{"formula": "In₄As₃P", "sg": "P-43m", "case": "strontium on the indium site (SrIn)", "xc": "ML-HSE06", "remark": "further charges may be stable", "(0/-) level relative to the valence band maximum [eV]": 0.06}
{"formula": "P5MoB6", "sg": "P-3", "xc": "ML-r2SCAN", "electron-phonon resistivity at 300 K [μΩ-cm]": 23.9}
{"formula": "yttrium(10-10)/monolayer tungsten disulfide junction", "xc": "ML-r²SCAN+rVV10 with HSE06 band edges", "remark": "this method failed a lab check", "n-SBH [eV]": 0.64}
{"formula": "K₂CoSe₂", "sg": "Ibam", "xc": "ML-r²SCAN+rVV10", "remark": "without LO-TO splitting", "top zone-centre optical mode [cm^-1]": 238}
{"formula": "glassy Li₂O-doped SiO₂ (11.7 mol% Li₂O)", "xc": "ML-HSE06", "remark": "a learned potential made the glass", "predicted band gap including tail states [eV]": 5.78}
{"formula": "Lu₆Si₄O₁₇", "sg": "P4₁", "xc": "ML-HSE06", "predicted E_gap [eV]": 6.32}
{"formula": "antimony(0001) bonded to Mn5Si3-structured pentatitanium trisilicide (10−10)", "xc": "ML-r²SCAN+rVV10", "remark": "this method failed a lab check", "separation work [J/m²]": 1.42}
{"formula": "CaAl₂/H-terminated diamond(111)", "xc": "ML-r2SCAN", "interface energy per unit area [J/m²]": -0.06}